| Crystal | Symmetry | Case | Theory | Remark | Result |
|---|---|---|---|---|---|
| Cs5NaThHgCl12 | P-3m1 | - | ML-r²SCAN+rVV10 | - | elastic shear modulus 8.5 GPa |
| monolayer MoSe2 on Mo(111) | - | - | ML-r²SCAN+rVV10 with HSE06 band edges | this method failed a lab check | Schottky barrier Φ_n 0.74 eV |
| Ta2O5 (111) covered by Cu3Au (111) | - | - | ML-r²SCAN+rVV10 with HSE06 band edges | - | Schottky barrier Φ_n 1.12 eV |
| crystalline Ti3ZrC4 on amorphous Al2O3 | - | - | ML-DFT-r2SCAN | a learned potential made the glass; this method failed a lab check | effective work function 4.61 eV |
| LaS3 | P-421m | sulfur-site carbon | ML-r²SCAN+rVV10 with HSE06 band edges | further charges may be stable | (0/-) thermodynamic transition level above the valence band edge 1.86 eV |
| PrSF (001)/VNi3 (001) interface | - | - | ML-r²SCAN+rVV10 | this method failed a lab check | work of separation 2.51 J/m2 |
| Ga2TeS2 | Cc | gallium-site cobalt | ML-DFT-HSE06 | further charges may be stable | (0/-) thermodynamic transition level above the valence band edge 0.39 eV |
| Cu2CdGeTe2Se2 | C2 | Sb on Ge's site | ML-r²SCAN+rVV10 with HSE06 band edges | further charges may be stable | (+/0) thermodynamic transition level above the valence band edge 0.53 eV |
| amorphous Co47Hf22Zr21Si10 | - | - | ML-DFT-r2SCAN | a learned potential made the glass | ρ 9.54 g/cm³ |
| Ta | Im-3m | dilute limit of Zr doping | ML-DFT-r2SCAN | - | solution energy E_sol (elemental solute reference) 0.67 eV |
| Ni3GeS2 | P63/mmc | - | ML-DFT-r2SCAN | - | heat of formation -0.35 eV atom⁻¹ |
| Ga4Cu2La3 | C2/m | - | ML-DFT-r2SCAN | - | incompressibility 68 GPa |
| CaLiP | P-62m | (10-10) face | ML-DFT-r2SCAN | - | surface energy γ 1.00 J/m2 |
| Ba2Co2NiMo2O14 | Pmna | (010) surface, from the bulk band edges | ML-DFT-HSE06 | - | ionization potential (IP) 7.24 eV |
| WNiCa2O6 | R3 | - | ML-r²SCAN+U+rVV10, with HSE06's ε∞ | - | static k value 17.9 |
| amorphous Zr44Hf43Si13 oxide | - | - | ML-r²SCAN+rVV10 | a learned potential made the glass | ρ 6.80 g/cm³ |
| CaHf0.25Ti0.75O3/SrTiO3 heterojunction on a (001) KTaO3 substrate | - | - | an ML model of a dielectric-dependent hybrid + SOC | this method failed a lab check | VBO (CaHf0.25Ti0.75O3 − SrTiO3) -0.37 eV |
| C4H14Br2N2 | P21/c | - | ML-DFT-r2SCAN | - | r2SCAN high-frequency relative permittivity 2.65 |
| fcc Zn | - | dilute limit of Mn doping | ML-DFT-r2SCAN | - | solution energy E_sol (elemental solute reference) -0.03 eV |
| Ni2InLa5Ge14 | R3m | - | ML-DFT-r2SCAN | - | heat of formation -0.58 eV atom⁻¹ |
| Pb4SrO5 | R-3m | - | ML-TASK | - | predicted band gap 2.83 eV |
| Ga2Te3 | C2/m | - | ML-optB86b-vdW | - | heat of formation -0.21 eV atom⁻¹ |
| YAlO3 | P31 | oxygen-site nitrogen | ML-r²SCAN with HSE06 band edges | further charges may be stable | (0/-) thermodynamic transition level above the valence band edge 2.38 eV |
| SrScAlSnTeO9 | Pmm2 | - | ML-DFT-r2SCAN | - | incompressibility 137 GPa |